Estimated by a model fitted to DFT

When the B_Al-N_O complex in theta-aluminum(III) oxide is calculated with estimated DFT-HSE06, the E_bind (energy cost of separating the pair) for B_Al (q = 0) + N_O (q = 0) ⇌ (B_Al-N_O) (q = 0) is 0.38 eV.
When the Ag_Cd-V_Cd complex in cadmium(II) telluride is calculated with surrogate DFT-HSE06, the E_bind (energy cost of separating the pair) for Ag_Cd (q = -1) + V_Cd (q = 0) ⇌ (Ag_Cd-V_Cd) (q = -1) is 0.22 eV.
We ran ML-predicted DFT-HSE06 on Ba on Zr's site next to N on O's site in HfZrO4 (Pc) (an ordered alloy) and found that its E_bind (energy cost of separating the pair) for Fermi energy at mid-gap is -0.63 eV.
We ran surrogate DFT-HSE06 on the Hf_Zn-W_Zn complex in monoclinic indium gallium zinc oxide (P2/m, no. 10) (long-range-ordered alloy) and found that its E_bind (energy cost of separating the pair) for Hf_Zn (q = +2) + W_Zn (q = +2) ⇌ (Hf_Zn-W_Zn) (q = +4) is -0.99 eV.